# Predictions of a model fitted to DFT

## W-Mg compound W2Mg5 (No. 127)
ML-r2SCAN results
remark: probably metallic, and in good metals electrons carry most of the heat
minimum phonon thermal conductivity: 0.798 W m⁻¹ K⁻¹

## Zr-Ga-Co-W compound Zr9Ga8Co4W3 (No. 63)
ML-r2SCAN results
remark: probably metallic, and in good metals electrons carry most of the heat
minimum phonon thermal conductivity: 0.95 W m⁻¹ K⁻¹